Surrogate-model predictions

ML-r²SCAN+rVV10 predicts that Pnma Ru2Si(001) on I4/mmm Pt2Si(101) has an interface separation energy of 3.1 J m⁻².